These calculated values have been blurred a little, so none is exact

Q: What does approximate HSE06 give for Ta on the W sublattice in the first coordination shell of one P atom in place of a host Se atom in bulk 2H-WSe2?
A: The energy gain upon P_Se(0) + Ta_W(-1) + h⁺ → P_Se–Ta_W(0) is 0.24 eV.

Task: estimate the approximate HSE06 result for the F-on-O substitution in the first coordination shell of C occupying one O site in ferroelectric orthorhombic HfO2.
Answer: association energy for C_O(+1) + F_O(+1) → C_O–F_O(+2) 0.39 eV

Task: estimate the approximate HSE06 result for an interstitial N atom directly beside one Te atom in place of a host Si atom in silicon.
Answer: binding energy evaluated at mid-gap 1.25 eV

Task: estimate the approximate HSE06 result for substitutional As on the C site with substitutional Sn on the C site as its nearest neighbour in cubic diamond (C) (remark: As_C–Sn_C(0) may not be converged).
Answer: fixed-charge binding energy for As_C(0) + Sn_C(0) → As_C–Sn_C(0) -2.44 eV

Task: estimate the approximate HSE06 result for the nearest-neighbour pair of the Ga monovacancy and the Si_Ga substitutional defect in wurtzite GaN.
Answer: binding energy (attraction positive) for Si_Ga(+1) + v_Ga(-3) → Si_Ga–v_Ga(-2) 1.72 eV

Q: What does approximate HSE06 give for the P_In-Sn_In complex in zinc-blende InP?
A: The complex binding energy, P_In(0) + Sn_In(+1) → P_In–Sn_In(+1) is 0.36 eV.

Q: What does approximate HSE06 give for Mg on Ga's site next to Zn on Ga's site in zinc-blende GaAs in F-43m (remark: Mg_Ga–Zn_Ga(-1) may not be converged)?
A: The defect-pair binding energy for Mg_Ga(-1) + Zn_Ga(-1) + h⁺ → Mg_Ga–Zn_Ga(-1) is 0.51 eV.

Q: What does approximate HSE06 give for zinc in place of one gallium atom next to the gallium vacancy in zinc-blende GaSb?
A: The binding energy (positive if they attract) (Zn_Ga(-1) + v_Ga(-2) → Zn_Ga–v_Ga(-3)) is -0.62 eV.